# Values estimated by a neural network for materials that may not exist

Compound; Space group; Functional; Plasma frequency [eV]
Sc2CoIr; P4/mmm; ML-r2SCAN; 3.77
Y2Rh5AlNi2; P4/mbm; ML-r2SCAN; 3.16